Estimates from a network trained on simulations for materials that may not exist

| Formula | Space group | System | Functional | Remark | Result |
|---|---|---|---|---|---|
| Zn2SeS | I-42d | C on S's site | an ML model of the study of a defect (r2SCAN, against HSE06's band edges) | further charges may be stable | defect's formation energy in mid-gap, under the growth that favours it 3.4 eV |
| GaN (10$\bar{1}$0) covered by Zn | - | - | ML-DFT-r2SCAN | - | interface energy 1.2 J/m² |
| amorphous Ba0.6Si0.4O1.2N0.13 on monolayer MoS2 | - | - | ML-r2SCAN with hybrid band edges | a learned potential made the glass; this method failed a lab check | electron barrier 3.3 eV |
| Ca$_{0.5}$Pb$_{0.5}$Zr$_{0.5}$Sn$_{0.5}$O$_{3}$/Ba$_{0.5}$Pb$_{0.5}$ZrO$_{3}$ heterostructure grown on BaHf$_{0.25}$Ti$_{0.75}$O$_{3}$(001) | - | - | an ML model of a dielectric-dependent hybrid + spin-orbit coupling | this method failed a lab check | hole barrier from the first layer into the second 0.2 eV |
| MnZnF6 | R-3 | - | ML-DFT-r2SCAN | without LO-TO splitting | highest zone-center phonon frequency 648 cm-1 |
| Ag$_{3}$Sn (100) deposited on ZnGa$_{2}$O$_{4}$ (111) | - | - | ML-r2SCAN+rVV10 with HSE06 band edges | this method failed a lab check | electron barrier 1.4 eV |
| TaPd$_{3}$Zn$_{2}$ | P4/mmm, #123 | - | ML-DFT-r2SCAN | - | shear modulus 70 GPa |
| Ga$_{3}$B$_{3}$Sb$_{2}$S$_{12}$ | R$\bar{3}$, #148 | - | ML-r2SCAN+rVV10 | - | mean electron effective mass 1.0 m_e |
| CaBe$_{2}$N$_{2}$(001) surface | I4/mcm, #140 | - | ML-DFT-r2SCAN | - | ionization energy 1.8 eV |
| Fe$_{3}$CoNi$_{4}$B$_{2}$ | Cm, #8 | - | ML-rev-vdW-DF2 | - | estimated band gap 0.0 eV |
| ZnS$_{0.5}$Te$_{0.5}$/In$_{0.125}$Al$_{0.75}$Ga$_{0.125}$P heterostructure grown on InP(110) | - | - | ML-HSE06 + spin-orbit coupling | this method failed a lab check | hole barrier from the first layer into the second 0.1 eV |
| Sr2InNbO6 | P-1 | Nb on In's site | ML-r2SCAN with HSE06 band edges | further charges may be stable | transition level above valence band (0/-1) 4.4 eV |
| Al3Zn6Ga7Ag3Au2 | Fddd | - | ML-DFT-r2SCAN | - | plasma frequency 5.5 eV |
| amorphous Si86Ta14 oxide | - | - | an ML model of a learned potential | - | density 2.9 g/cm³ |
| Pna21 ZnSiN2(010) on I-42d CuInSe2(101) | - | - | ML-r2SCAN+rVV10 with HSE06 band edges | - | valence offset (film less substrate) -1.6 eV |
| Sm$_{2}$TeS$_{2}$ | Immm, #71 | - | ML-r2SCAN+rVV10 | - | mean electron effective mass 0.5 m_e |
| Ca2TmGaSe5 | Cmc21 | - | ML-r2SCAN+rVV10 | without LO-TO splitting | highest zone-center phonon frequency 302 cm-1 |
| InGeSe | R-3m | - | ML-r2SCAN and r2SCAN+rVV10 | - | static dielectric constant 12 |
| In$_{0.625}$Ga$_{0.375}$As/Al$_{0.875}$Ga$_{0.125}$As heterostructure grown on InAs(110) | - | - | ML-HSE06 + spin-orbit coupling | this method failed a lab check | electron barrier from the first layer into the second 0.8 eV |
| Cu(001) on MgAl2O4(001) (spinel structure) | - | - | ML-r2SCAN+rVV10 with HSE06 band edges | - | electron barrier 3.1 eV |
| GaTe glass (atomic ratio Ga:Te = 63:37) | - | - | ML-r2SCAN+rVV10 | a learned potential made the glass | Young's modulus 48 GPa |
| La$_{2}$(CN$_{2}$)NBr | Cmmm, #65 | - | ML-DFT-r2SCAN | - | formation energy -1.5 eV/atom |
| film of Pb (111) on Mo-terminated A15-structured Mo$_{3}$Si (110) | - | - | ML-r2SCAN+rVV10 | this method failed a lab check | work of separation 2.4 J/m² |
| amorphous In75Li25 oxide | - | - | ML-r2SCAN+rVV10 | a learned potential made the glass | Young's modulus 102 GPa |